{"compound": "Ti2OPd2", "space_group": "I4/mmm", "system": "(301) surface", "method": "ML-r2SCAN+D4", "surface energy [J/m2]": 1.67}
{"compound": "amorphous Ta69Al19N12", "method": "ML-r2SCAN", "remark": "a learned potential made the glass", "formation energy [eV/atom]": -0.23}